Crystal & Symmetry & Theory & Predicted energy gap [eV] \\
\hline
ScS$_{3}$ & P2$_{1}$/m & ML-HSE06 hybrid DFT & 1.7 \\
SrNi2Sn2O7 & I4/mmm & ML-HSE06 hybrid DFT & 3.0 \\
Sr$_{6}$Sc$_{2}$Y$_{4}$O$_{15}$ & C2/m & ML-HSE06 hybrid DFT & 5.0 \\
Sr$_{4}$Ti$_{2}$GeO$_{10}$ & Cmce & ML-HSE06 hybrid DFT & 4.1 \\